Machine-learning estimates (not first-principles results).

Calculations on Gd<sub>2</sub>Hf<sub>18</sub>Fe<sub>4</sub>Co<sub>3</sub>Ni in P6<sub>3</sub>/mmc with ML-r2SCAN yield an estimated energy gap of 0.00 eV.